ML estimates for materials that may not exist

ML-DFT (r2SCAN) predicts that the lithium actinium sulfide LiAcS₂ in P2₁/c (calculated at 300 K) has a lattice thermal conductivity along the c axis of 1.56 W/mK.
ML-DFT (r2SCAN) gives the vanadium titanium antimonide VTi₂Sb in Cmcm a normalized volume derivative of the magnetic moment, (V/M)(dM/dV) of 4.09.
ML-r2SCAN+rVV10 gives Cu₃Mn(OH)₆Cl₂ in P1̄ a 13 component of the elastic stiffness tensor in Voigt notation of 35 GPa.
ML-r2SCAN+rVV10 predicts that Ba₉Sb₃N₂ in P3̄m1 has a resistivity × MFP, worst axis of 43.3 ×10⁻¹⁶ Ω m².
ML-r2SCAN+rVV10 predicts that CsLiPaS3 in P1 has a 66 component of the elastic stiffness tensor in Voigt notation of 18.8 GPa.
ML-DFT (r2SCAN) gives the titanium cobalt silicide Ti₃Co₂Si₄ in C2/m a largest on-site spin moment (sphere-integrated) of 0.74 μB.
ML-r2SCAN+rVV10 gives a Pb(111)/rutile-structured MgF₂(110) stack an interfacial distance of 2.68 Å.
ML-DFT (r2SCAN) gives the holmium tungsten germanide Ho₃W₂Ge₇ in Cmmm a resistivity × MFP, worst axis of 43.7 ×10⁻¹⁶ Ω m².